monolayer SnSe2 on Y(0001)
functional: ML-r2SCAN+rVV10 with HSE06 band edges
remark: this method failed a lab check
barrier height Φ_Bn: 0.27 eV

monolayer Bi2Te3 on Sb(0001)
functional: ML-r2SCAN+rVV10 with HSE06 band edges
remark: this method failed a lab check
barrier height Φ_Bn: -0.66 eV

VSe₂/ML SnSe₂ junction
functional: ML-r2SCAN+rVV10 with HSE06 band edges
remark: this method failed a lab check
barrier height Φ_Bn: 0.26 eV

ZrC(100)/ML PdS₂ junction
functional: ML-r2SCAN+rVV10 with HSE06 band edges
remark: this method failed a lab check
barrier height Φ_Bn: 0.53 eV

ZrTe₂/ML Bi₂Te₃ junction
functional: ML-r2SCAN+rVV10 with HSE06 band edges
remark: this method failed a lab check
barrier height Φ_Bn: -0.07 eV

Ta(111)/ML Sb₂Te₃ junction
functional: ML-r2SCAN+rVV10 with HSE06 band edges
remark: this method failed a lab check
barrier height Φ_Bn: 0.02 eV

Pd(100)/ML HfSe₂ junction
functional: ML-r2SCAN+rVV10 with HSE06 band edges
remark: this method failed a lab check
barrier height Φ_Bn: 0.39 eV

HfN(100)/ML ZrNCl junction
functional: ML-r2SCAN+rVV10 with HSE06 band edges
remark: this method failed a lab check
barrier height Φ_Bn: -0.25 eV